Estimates, from a fitted model

Columns: ML-estimated melting point [K]; ML-estimated volume per atom [Å³]; ML-estimated linear thermal expansion coefficient [10⁻⁶/K]; ML-estimated bulk modulus K [gigapascals]
TeSi4, 1200 22.8 7.4 47
MnIr₂, 2200 13.89 8.7 240
Zn₃NiCl₈, 760 22.9 21.2 24
NbSi0.95Ge0.05, 2300 15.42 9.0 190
Ba₂GaFeO₅, 1800 15.44 10.4 100
Cs7As2CNO9, 880 23.1 29.8 24
PdBr4, 420 28.5 28.7 15
Cu2VBiSe6, 930 23.6 12.2 33
BaF3, 990 15.53 21.8 55
MgFe2, 1400 14.15 13.4 100
BiBr₂, 590 33.6 28.5 17
KH₂, 700 17.60 30.3 14
Ag₂Sn(AsS₃)₂, 760 22.1 16.4 30
CsZnH₃N₂, 670 14.36 21.2 25
BaZn₃F₈, 1200 12.92 15.2 71
WS₁.₉₄Se₀.₀₆ (No. 194), 1700 17.83 7.1 58
Rb9Nd3CCl21, 870 31.8 32.6 17
CuHg2Se3Br (F-43m), 810 26.3 15.2 34
LuCoSi2, 1800 15.47 10.6 140
Sm2GaI9, 760 41.3 26.5 14
CeMg₃Si, 1200 23.3 15.0 54
SeCl₂ (selenium dichloride), 350 28.8 35.4 10
FeGa₄, 880 16.35 15.1 90
Gd₂O₂(SO₄), 1900 12.37 11.0 120